{"compound": "β-Al1.25In0.5Ga0.25O3/β-Al0.5Ga1.5O3 on β-Sc0.25In1.75O3(−201)", "method": "an ML model of a dielectric-dependent hybrid+SOC", "remark": "this method failed a lab check", "valence band offset Ev(β-Al1.25In0.5Ga0.25O3) − Ev(β-Al0.5Ga1.5O3) [eV]": -0.14}
{"compound": "amorphous S41Zn24Sn22Ge13 oxide", "method": "ML-r²SCAN+rVV10", "remark": "a learned potential made the glass", "Young modulus [GPa]": 61}
{"compound": "BaLaNi2P2", "space_group": "P-3m1", "method": "ML-r²SCAN", "ωp [eV]": 3.31}
{"compound": "Ba2Na3NpS6", "space_group": "C2/m, #12", "method": "ML-r²SCAN+rVV10", "effective hole mass [m0]": 8.5}
{"compound": "Au", "space_group": "Fm-3m", "system": "dilute In solute", "method": "ML-r²SCAN", "solution energy referenced to the solute's elemental chemical potential [eV]": -0.61}
{"compound": "Hf2Si on an AlGaSb2 (110) substrate", "method": "ML-r²SCAN", "interfacial energy γ [J/m2]": 1.01}
{"compound": "B7Sc3W", "space_group": "Cmcm, #63", "method": "ML-r²SCAN", "G-modulus [GPa]": 197}
{"compound": "CaF14Na2RhY2", "space_group": "C2/m, #12", "method": "ML-r²SCAN", "total (electronic + ionic) dielectric constant": 8.5}
{"compound": "SrSc2TiS6", "space_group": "R-3", "method": "ML-HSE", "electronic contribution to the dielectric constant": 6.39}
{"compound": "amorphous 54.5B2O3·14.3K2O·9.8Al2O3·21.4SiO2", "method": "ML-r²SCAN+rVV10", "remark": "a learned potential made the glass", "ΔEf [eV atom⁻¹]": -2.66}
{"compound": "Cu6Pd5Pt (101)", "space_group": "C2/m, #12", "method": "ML-r²SCAN", "surface energy γ [J/m2]": 1.66}
{"compound": "Sr7YMnAl24Ni7", "space_group": "I4mm", "method": "ML-r²SCAN", "ωp [eV]": 3.13}
{"compound": "CsRb3Pd2Pb2", "space_group": "Pm", "method": "ML-r²SCAN", "me* [m0]": 0.69}
{"compound": "CsGeKO2Se", "space_group": "C2/m, #12", "method": "ML-r²SCAN+rVV10", "effective hole mass [m0]": 3.7}
{"compound": "C28H30O2S2", "space_group": "P-1, #2", "method": "ML-r²SCAN+rVV10", "predicted energy band gap [eV]": 2.36}
{"compound": "BiCa2Li2Sb", "space_group": "P-6m2, #187", "method": "ML-r²SCAN+rVV10", "predicted energy band gap [eV]": 0.79}
{"compound": "O4P2Sr", "space_group": "C2/m, #12", "method": "ML-HSE", "electronic contribution to the dielectric constant": 2.80}
{"compound": "La8N14OSi5", "space_group": "P4/mmm, #123", "method": "ML-r²SCAN", "effective hole mass [m0]": 1.23}
{"compound": "orthorhombic HfSi (110) grown on cubic K2Pt (110), lattice match 2", "method": "ML-r²SCAN+rVV10", "remark": "this method failed a lab check", "interface separation energy [J/m2]": 1.63}
{"compound": "amorphous Hf0.8Zr0.2O2 on Ge", "method": "ML-r²SCAN with hybrid band edges", "remark": "a learned potential made the glass; this method failed a lab check", "CBO (Hf0.8Zr0.2O2 relative to Ge) [eV]": 2.57}
{"compound": "bilayer TaPtTe2", "method": "ML-r²SCAN+rVV10", "remark": "this method failed a lab check", "separation work [J/m2]": 0.391}
{"compound": "Ag4As2S15Se4Zr", "space_group": "Cc, #9", "method": "ML-GW (G0W0 from HSE06)", "predicted energy band gap [eV]": 2.30}
{"compound": "AgF6Ir", "space_group": "I-4m2, #119", "method": "ML-HSE", "predicted energy band gap [eV]": 1.66}
{"compound": "CuPt4 (100)", "space_group": "I4/m, #87", "method": "ML-r²SCAN", "WF [eV]": 5.25}